Approximate values: calculated results with some random noise added.

Note on Mg on Zn's site next to interstitial Li in wurtzite ZnO (P63mc): binding energy (positive if they attract) (Fermi level at mid-gap) with approximate HSE06 is 0.19 eV.
According to approximate HSE06, the binding energy (positive if they attract) (Fermi level at the conduction band's bottom) for Al on Si's site next to Al on Si's site in HfSiO4 (I41/amd) equals -0.4 eV.
Approximate HSE06 | a B atom occupying a C lattice site adjacent to an interstitial F atom in 4H-SiC (remark: B_C–F_i(+4) may not be converged) | binding energy (positive if they attract) (Fermi level at the valence band's top) | about 3.1 eV
The approximate HSE06 number for the binding energy (positive if they attract) (Mg_Al(0) + v_Al(+2) → Mg_Al–v_Al(+2)) of Mg on Al's site next to a vacancy of Al in rhombohedral LaAlO3 (R-3c) (remark: the host may rearrange around Mg_Al–v_Al(+2); the host may rearrange around v_Al(+2); a lower state of v_Al(+2) may be missing) is about 1.45 eV.
The binding energy (positive if they attract) (In_Hf(-1) + Mg_Hf(0) → In_Hf–Mg_Hf(-1)) that approximate PBE0 assigns to an In atom occupying a Hf lattice site adjacent to a Mg atom occupying a Hf lattice site in m-HfO2 is about 0.48 eV.
Within the approximate HSE06 approximation, the binding energy (positive if they attract) (Fermi level at the conduction band's bottom) for an interstitial H atom adjacent to an interstitial O atom in Ge takes the value -0.19 eV.
Approximate HSE06 binding energy (positive if they attract) (Fermi level at the conduction band's bottom) for a Ge atom occupying a Si lattice site adjacent to the C self-interstitial in 4H-SiC: about -0.70 eV.
Next is a substitutional Ga impurity adjacent to a substitutional Ga impurity in Ge (remark: Ga_Ge–Ga_Ge(0) may not be converged), where approximate HSE06 puts the binding energy (positive if they attract) (Fermi level at the valence band's top) at about -0.2 eV.
Approximate HSE06 binding energy (positive if they attract) (P_Te(-1) + v_Te(+2) → P_Te–v_Te(+1)) for P on Te's site next to a vacancy of Te in ZnTe (F-43m) (remark: P_Te–v_Te can rearrange into a lower defect; v_Te can rearrange into a lower defect): 0.72 eV.
Within approximate PBE0, the binding energy (positive if they attract) (Ge_Ga(+1) + Ti_Ga(0) → Ge_Ga–Ti_Ga(+1)) for a Ge atom occupying a Ga lattice site adjacent to a Ti atom occupying a Ga lattice site in beta-Ga2O3 (C2/m) comes to 0.08 eV.
In the approximate HSE06 description of a La atom occupying a Sr lattice site adjacent to an O vacancy in tetragonal SrTiO3 (I4/mcm) (remark: sensitive to the host's soft mode; the perfect host can distort, which the reference lacks), the binding energy (positive if they attract) (Fermi level at mid-gap) is about 0.40 eV.
For the binding energy (positive if they attract) (Ca_Hf(0) + v_O(+2) → Ca_Hf–v_O(+2)) of a Ca atom occupying a Hf lattice site adjacent to an O vacancy in monoclinic HfO2 (P2_1/c) (remark: the host may rearrange around Ca_Hf–v_O(+2); a lower state of Ca_Hf–v_O(+2) may be missing; the host may rearrange around Ca_Hf(0)), approximate HSE06 yields 0.94 eV.
For a Sc atom occupying a Hf lattice site adjacent to an interstitial H atom in ferroelectric orthorhombic HfO2, the approximate HSE06 binding energy (positive if they attract) (Fermi level at mid-gap) is 0.5 eV.
At the approximate HSE06 level, the binding energy (positive if they attract) (Fermi level at mid-gap) for Ge on Zr's site next to La on Zr's site in monoclinic ZrO2 (P21/c) is 0.9 eV.
